Estimates, from a fitted model

Columns: ML-estimated highest zone-center phonon frequency [cm⁻¹]; ML-estimated bulk modulus [GPa]; ML-estimated coefficient of linear thermal expansion [10⁻⁶/K]; ML-estimated Young's modulus E [GPa]
Ni3Sb2S2, 360, 85, 13.0, 85
Cu3Cr2H2O10, 2000, 50, 11.9, 65
Pr2Zr3B20, 1100, 198, 5.9, 383
CsV10, 320, 79, 11.1, 91
Zn0.8Ni0.2P0.08O, 720, 147, 10.2, 134
VSe0.15Cr0.85SO7, 1300, 45.4, 8.8, 82
Cs3NaCr2O8 (P-3m1), 930, 28.2, 29.7, 35.9
FePtF6, 600, 25.4, 18.9, 54